Estimates for ideal, clean interfaces

Formula  Method  Remark  Work of separation [J/m²]
Pm-3m RuAl(100) on I4/mmm In(110)  estimated r²SCAN+rVV10  -  4.19
TaN(10-10) [P-6m2] deposited on Ca2Ge(001)  estimated r²SCAN+rVV10  this method failed a lab check: work of separation  1.37
NdTe(100) deposited on NdAlO3(10-14)  estimated r²SCAN+rVV10  this method failed a lab check: work of separation  1.08
Zr5Si3(10-10) deposited on RbAu(110)  estimated r²SCAN+rVV10  this method failed a lab check: work of separation  1.62
Ce(111) deposited on Si-terminated La2SiO5(010) (X1 oxyorthosilicate type)  estimated r²SCAN+rVV10  this method failed a lab check: a work of adhesion's change between two substrates  1.28
Pnma ZrGe(110) on Pm-3m ThRh3(100)  estimated r²SCAN+rVV10  -  4.18
Tc(10-11) deposited on Ta2Te3(20-1)  estimated r²SCAN+rVV10  -  1.63
CuAl2(211) deposited on SrHBr(001)  estimated r²SCAN+rVV10  this method failed a lab check: work of separation  0.27
P63/mmc C(0001) on R-3c InF3(10-14)  estimated r²SCAN+rVV10  this method failed a lab check: work of separation  0.3
Cmcm CrB(111) on P-3m1 SrZn2P2(10-11)  estimated r²SCAN+rVV10  this method failed a lab check: work of separation  1.7
FeSi(110) deposited on Ba2ZrS4(101)  estimated r²SCAN+rVV10  -  0.87
cubic SrZrO3(100) deposited on Ba2ZnO3(001)  estimated r²SCAN+rVV10  -  1.62
tetragonal MoO2(100) deposited on Au(110)  estimated r²SCAN+rVV10  -  0.71
δ-NbN(100) deposited on PdSb2(110)  estimated r²SCAN+rVV10  -  1.52
HfMo2(100) deposited on Gd3NbO7(010)  estimated r²SCAN+rVV10  this method failed a lab check: work of separation  1.97
PdSb2(110) deposited on InF3(10-14)  estimated r²SCAN+rVV10  this method failed a lab check: work of separation  1.01